Properties predicted by machine learning for materials that may not exist:

We ran ML-r²SCAN on InLaN2 in Pnma, orthorhombic and found that its mean lattice thermal conductivity with one isotope of each element at 300 K by the Boltzmann equation in r2SCAN is 5 W/(m K). When Al2GaScO6 in Pna21, orthorhombic is calculated with ML-r²SCAN, the mean lattice thermal conductivity with one isotope of each element at 300 K by the Boltzmann equation in r2SCAN is 5 W/(m K). When HgNb6I13F3 in Cc, monoclinic (absolute temperature 300 K) is calculated with ML-r2SCAN+rVV10, the isotopically pure lattice thermal conductivity is 0.7 W/(m K). We ran ML-r²SCAN on Gd2Na4O5 in C2, monoclinic and found that its mean lattice thermal conductivity with one isotope of each element at 300 K by the Boltzmann equation in r2SCAN is 4 W/(m K). We ran ML-r2SCAN+rVV10 on GeS2 in Fdd2, orthorhombic (absolute temperature 300 K) and found that its isotopically pure lattice thermal conductivity is 0.8 W/(m K). We ran ML-r²SCAN on SnLaAgS4 in Imma, orthorhombic (absolute temperature 300 K) and found that its isotopically pure lattice thermal conductivity is 1.3 W/(m K). We ran ML-r²SCAN on BaB2O4 in P21/c (at 300 K) and found that its isotopically pure lattice thermal conductivity is 6 W/(m K). We ran ML-r2SCAN+U on SrIrO2I in Cmcm (at 300 K) and found that its isotopically pure lattice thermal conductivity is 8 W/(m K). When SnFeInPa2HfO12 in C2/m, monoclinic (temperature: 300) is calculated with ML-r²SCAN, the mean lattice thermal conductivity with one isotope of each element at 300 K by the Boltzmann equation in r2SCAN is 5 W/(m K). We ran ML-r²SCAN on SnZnRh2Se2S2 in C2, monoclinic (absolute temperature 300 K) and found that its isotopically pure lattice thermal conductivity is 5 W/(m K). We ran ML-r2SCAN+rVV10 on Be4Te3S in Pmn21 (at 300 K) and found that its isotopically pure lattice thermal conductivity is 38 W/(m K). We ran ML-r2SCAN+rVV10 on Al2Te6HI3Cl2 in R-3c, rhombohedral (absolute temperature 300 K) and found that its isotopically pure lattice thermal conductivity is 0.5 W/(m K).